Surrogate-model predictions

With ML-estimated r2SCAN+rVV10, we obtain for TlBiS2(0001) with a Sc5Si3(0001) overlayer (remark: this method failed a lab check: work of separation) an interface separation energy of 1.5 J/m^2.
Calculations on Ca(111) on a Ga2O3(0001) (corundum structure) substrate with ML-estimated r2SCAN+rVV10 (remark: this method failed a lab check: a work of adhesion's change between two substrates) yield a work of interfacial separation per unit area of 2.5 J/m^2.
Calculations on CuBr(111)A with a Pt3Te4(0001) overlayer with ML-estimated r2SCAN+rVV10 (remark: this method failed a lab check: work of separation) yield an interface separation energy of 0.6 J/m^2.
Calculations on AuSn4(001) with a Rh(111) overlayer with ML-estimated r2SCAN+rVV10 yield an interface separation energy of 2.7 J/m^2.
With ML-estimated r2SCAN+rVV10, we obtain for FeAs2(001) with a MgMoN2(10-10) overlayer an interface separation energy of 2.1 J/m^2.
Calculations on PtIn2(111) with a LaMg3(100) overlayer with ML-estimated r2SCAN+rVV10 yield an interface separation energy of 2 J/m^2.
With ML-estimated r2SCAN+rVV10, we obtain for Pm-3m Pd3Sn(111) on P41212 Ti5Si4(001) an interface separation energy of 3.3 J/m^2.
With ML-estimated r2SCAN+rVV10, we obtain for Ir(001) on a Ga-terminated Ti2GaC(0001) (211 MAX type) substrate (remark: this method has passed no lab check, and failed one on pairs that react) a work of interfacial separation per unit area of 5.1 J/m^2.
Calculations on SrPd2(100) with a VB(001) overlayer with ML-estimated r2SCAN+rVV10 yield an interface separation energy of 3.1 J/m^2.
With ML-estimated r2SCAN+rVV10, we obtain for Ca(001) on a BeO(11−20) (wurtzite type) substrate (remark: this method failed a lab check: a work of adhesion's change between two substrates) a work of interfacial separation per unit area of 0.5 J/m^2.
With ML-estimated r2SCAN+rVV10, we obtain for ZnSe(111)B with a WB2(0001) overlayer (remark: this method failed a lab check: work of separation) an interface separation energy of 2.9 J/m^2.
With ML-estimated r2SCAN+rVV10, we obtain for La(111) on NaCl(110) (rock salt structure) (remark: this method failed a lab check: a work of adhesion's change between two substrates) a work of interfacial separation per unit area of 0.7 J/m^2.
With ML-estimated r2SCAN+rVV10, we obtain for Nb3S4(10-10) with a Ni3Si(110) overlayer an interface separation energy of 2.7 J/m^2.
With ML-estimated r2SCAN+rVV10, we obtain for Lu2Si2O7(110) with a Na2O(111) overlayer an interface separation energy of 1 J/m^2.
With ML-estimated r2SCAN+rVV10, we obtain for GaAs(100) with a LaMg(100) overlayer (remark: this method failed a lab check: work of separation) an interface separation energy of 3.3 J/m^2.
With ML-estimated r2SCAN+rVV10, we obtain for ZrRh3(111) with an YH2(111) overlayer an interface separation energy of 2.7 J/m^2.
Calculations on MnBi(10-10) with a Mo2C(101) overlayer with ML-estimated r2SCAN+rVV10 yield an interface separation energy of 2.6 J/m^2.
Calculations on P63/mmc Ti2AlC(0001) on I-42d CuBSe2(110) with ML-estimated r2SCAN+rVV10 (remark: this method failed a lab check: work of separation) yield an interface separation energy of 2.9 J/m^2.
With ML-estimated r2SCAN+rVV10, we obtain for Cmcm HfSi2(010) on Fm-3m HfB12(100) an interface separation energy of 4.3 J/m^2.
Calculations on P63/mmc Ti2GaC(0001) on P-3m1 Hf2N2S(0001) with ML-estimated r2SCAN+rVV10 (remark: this method failed a lab check: work of separation) yield an interface separation energy of 3.5 J/m^2.
Calculations on Ir(001) on a MoO3(100) (molybdite type) substrate with ML-estimated r2SCAN+rVV10 (remark: this method failed a lab check: a work of adhesion's change between two substrates) yield a work of interfacial separation per unit area of 1.2 J/m^2.
Calculations on P63/mmc Cd(10-10) on R-3m Ba3As2O8(0001) with ML-estimated r2SCAN+rVV10 (remark: this method failed a lab check: work of separation) yield an interface separation energy of 0.4 J/m^2.
Calculations on Im-3m Mo(110) on P4/nmm LaOBr(001) with ML-estimated r2SCAN+rVV10 (remark: this method failed a lab check: work of separation) yield an interface separation energy of 0.6 J/m^2.
Calculations on TbHg(110) with a Sm(0001) overlayer with ML-estimated r2SCAN+rVV10 yield an interface separation energy of 2.2 J/m^2.